Surrogate-model predictions

Formula	Functional	Work of separation [J/m²]
Bi2MgO6(100) on a KNdTe2(10-14) substrate	estimated r2SCAN+rVV10	2.12